{"compound": "CaRuGa₃", "space_group": "Pm-3m", "system": "Ga/Ru site exchange, charge: 0", "method": "ML-r2SCAN meta-GGA", "site-exchange energy for two neighboring atoms [eV]": 2.18}
{"compound": "CaLaMo₂O₈", "space_group": "I-4", "method": "ML-r2SCAN+U", "remark": "without LO-TO splitting", "highest Γ-point phonon frequency [cm-1]": 864}
{"compound": "4H-SiC channel with a Si₀.₉P₀.₁O₂.₀₅ dielectric", "method": "ML-r2SCAN with hybrid band edges", "remark": "a learned potential made the glass; this method failed a lab check", "conduction band offset (CBO, Si₀.₉P₀.₁O₂.₀₅ minus 4H-SiC) [eV]": 3.33}
{"compound": "SrYGa₆", "space_group": "Pmm2", "method": "ML-r2SCAN meta-GGA", "plasma frequency ω_p [eV]": 4.22}
{"compound": "P6/mmm YSi2(11-20) on F-43m CdS(111)A", "method": "ML-r2SCAN+rVV10 with HSE06 band edges", "remark": "this method failed a lab check", "electron injection barrier [eV]": 0.26}
{"compound": "germanium-antimony-tellurium-selenium glass (11 at.% Ge, 32 at.% Sb, 23 at.% Te and 34 at.% Se)", "method": "ML-r2SCAN+rVV10", "remark": "a learned potential made the glass", "formation energy E_f [eV per atom]": -0.09}
{"compound": "arsenic-tellurium-sulfur glass (45 at.% As, 10 at.% Te and 45 at.% S)", "method": "ML-r2SCAN+D3", "remark": "a learned potential made the glass", "estimated bandgap without tail states [eV]": 1.69}
{"compound": "YTiCu₂Sb₂", "space_group": "Pm", "method": "ML-r2SCAN meta-GGA", "estimated bandgap energy [eV]": 0.00}
{"compound": "CaIrSb", "space_group": "P6₃/mmc", "method": "ML-r2SCAN+rVV10", "G-modulus [GPa]": 27.1}
{"compound": "P212121 KAs(010) on R-3m GaGeTe(0001)", "method": "ML-r2SCAN+rVV10 with HSE06 band edges", "VBO (KAs − GaGeTe) [eV]": 0.65}
{"compound": "InCuOsCl₆", "space_group": "C2", "method": "ML-r2SCAN+rVV10", "hole mass [m0]": 4.3}
{"compound": "LiBeGaAs2", "space_group": "P-4m2", "method": "ML-r2SCAN meta-GGA", "isotropic average of the lattice thermal conductivity tensor at 300 K without isotopic disorder (phonon Boltzmann equation, r2SCAN meta-GGA) [W/m-K]": 13.1}
{"compound": "LaSn₂", "space_group": "P6₃/mmc", "method": "ML-r2SCAN meta-GGA", "estimated bandgap energy [eV]": 0.00}
{"compound": "Mg₁₀(PO₄)₆S", "space_group": "P-3", "method": "ML-r2SCAN meta-GGA", "high-frequency dielectric constant ε_∞": 2.67}
{"compound": "Mg₃₃.₄In₇.₆W₃.₆O₅₅.₅ glass", "method": "ML-r2SCAN with HSE06's shift", "remark": "a learned potential made the glass; this method failed a lab check", "estimated optical gap E_opt from Tauc extrapolation [eV]": 3.86}
{"compound": "Y2IrSi2", "space_group": "C2/m", "method": "ML-r2SCAN meta-GGA", "plasma frequency ω_p [eV]": 2.61}
{"compound": "(110)-oriented Tm₂GeTe₄ surface", "space_group": "P4₁22", "method": "ML-r2SCAN+rVV10", "γ_surf [J m⁻²]": 0.49}
{"compound": "GdAu3Sc4O12", "space_group": "Im-3", "system": "at 300 K", "method": "ML-r2SCAN meta-GGA", "κ_L (isotopically pure) [W/m-K]": 7.0}
{"compound": "RuP2O6", "space_group": "C2/c", "method": "ML-HSE06 hybrid DFT", "estimated bandgap energy [eV]": 3.45}
{"compound": "Cmcm LaRh(111) on I4/mcm Cr5B3(101)", "method": "ML-r2SCAN+rVV10", "remark": "this method failed a lab check", "work of separation (WoS) [J m⁻²]": 3.48}
{"compound": "Cu₃AuO₂", "space_group": "I4₁32", "method": "ML-r2SCAN+U", "hole mass [m0]": 2.04}
{"compound": "Fm-3m K2PdCl6(111) on Immm RbO(011)", "method": "ML-r2SCAN+rVV10", "remark": "this method failed a lab check", "work of separation (WoS) [J m⁻²]": 0.55}
{"compound": "amorphous Si85Mo15 oxide", "method": "ML-r2SCAN+rVV10", "remark": "a learned potential made the glass", "volumetric mass density [g/cm3]": 2.63}
{"compound": "Ba₃H₂Si₂O₆", "space_group": "P3", "system": "La on the O site (LaO)", "method": "ML-r2SCAN with HSE06 band edges", "remark": "further charges may be stable", "acceptor ionization energy (0/−) [eV]": 4.36}